melt-quenched amorphous Sb$_{0.65}$Ga$_{0.22}$Sn$_{0.13}$ by ML-r2SCAN+rVV10 (remark: a learned potential made the glass) => formation energy 0.06 eV/atom
Li$_{2}$Al$_{2}$SeTe$_{3}$ (space group C2) by ML-r2SCAN => mean electron effective mass 0.43 m_e
PbIrBr$_{6}$ (space group C2/m) by ML-r2SCAN+rVV10 => predicted band gap 0.00 eV
melt-quenched amorphous Sb$_{0.83}$As$_{0.17}$ by ML-r2SCAN+rVV10 (remark: a learned potential made the glass) => density 5.98 g/cm³
PrMgZn (space group P-1), (03-2) surface by ML-r2SCAN => surface energy 0.95 J/m2
Al3Sn2Ru9Rh15 (space group Fdd2) by ML-r2SCAN => phonon-limited resistivity at 300 K 58 μΩ cm
InNi2BPtO8 (space group P-1) by ML-r2SCAN+U => bulk modulus 180 GPa
Fd-3m YNi2(110) on R-3c NdAlO3(10-14) by ML-r2SCAN+rVV10 (remark: this method failed a lab check) => work of separation 2.13 J/m²